ML-r²SCAN gives Y₃Mn₂Ga₇ (space group R3̄m) a shear modulus μ of 56 GPa.
ML-r²SCAN gives Sc2Ti6In3Sn (space group C2/m) a bulk modulus B of 93 GPa.
ML-r²SCAN gives a-Si₀.₉₆Sr₀.₀₄O₁.₉₆ (remark: a learned potential made the glass) an energy of formation of -2.94 eV/atom.
ML-r2SCAN+U predicts that Bi₂ZnFeO₆ (space group R3) (remark: without LO-TO splitting) has a maximum zone-center phonon frequency (no LO-TO splitting) of 577 cm⁻¹.
ML-r2SCAN+rVV10 with HSE06 band edges gives rutile RuO₂(100)/rhombohedral TlBiTe₂(101̄4) (remark: this method failed a lab check) a Schottky barrier height for electrons of -0.01 eV.
ML-HSE06 with spin–orbit coupling predicts that the GaAs₁₋ₓPₓ (x = 0.3125)/GaAs₁₋ₓPₓ (x = 0.125) heterojunction, coherently strained to (001)-oriented AlAs₀.₄₃₇₅P₀.₅₆₂₅ (remark: this method failed a lab check) has a conduction-band edge of GaAs₀.₈₇₅P₀.₁₂₅ above that of GaAs₀.₆₈₇₅P₀.₃₁₂₅ of -0.10 eV.
ML-r²SCAN predicts that a neutral Mg-site vacancy in Ba₃Mg₁₁Al₇In₂Ag₇ (space group P4̄2m) (μ_Mg at the Mg-rich limit) has a defect formation enthalpy ΔHf of 0.98 eV.
ML-r2SCAN+rVV10 predicts that the bcc Na(110)/1:2 ordered perovskite Ba₃MgNb₂O₉(112̄0) interface (remark: this method failed a lab check) has a W_sep of 0.79 J m⁻².
ML-HSE06 with spin–orbit coupling gives the MgS/InₓAl₁₋ₓP (x = 0.625) heterojunction, coherently strained to (001)-oriented ZnSe (remark: this method failed a lab check) a conduction-band edge of In₀.₆₂₅Al₀.₃₇₅P above that of MgS of -0.24 eV.
ML-r2SCAN+U+rVV10 gives VCr₂AsCl₄O₄ (space group Pmm2) an estimated energy gap of 1.36 eV.
ML-r²SCAN predicts that a (001)-oriented surface of La(H₂PO₂)₃ (lanthanum phosphinate) (space group P1̄) (from the bulk band edges) has an ionization potential (IP) of 7.12 eV.
ML-r2SCAN+rVV10 with HSE06 band edges gives the cubic Ho₂O₃(100)/hexagonal CaAgAs(0001) heterojunction, lattice match 2 (remark: 4f levels left out) a valence-band edge of Ho₂O₃ above that of CaAgAs of -4.32 eV.
ML-r2SCAN+rVV10 gives a (112)-oriented surface of ordered FeTiTe₀.₅Se₀.₅ (space group P4̄m2) an ionization potential (IP) of 3.96 eV.
ML-r2SCAN with HSE06's shift predicts that a-Zn₀.₄₄Ga₀.₃Ge₀.₂₆O₁.₄₁ (remark: a learned potential made the glass; this method failed a lab check) has an estimated optical band gap (Tauc) of 3.12 eV.
ML-HSE06 predicts that amorphous Ge87Ta13 oxynitride with 33% N (remark: a learned potential made the glass) has an estimated band gap including tail states of 3.31 eV.
ML-r²SCAN predicts that Na₃In(CO₃)₃ (space group Ama2) has a ΔEf of -1.80 eV/atom.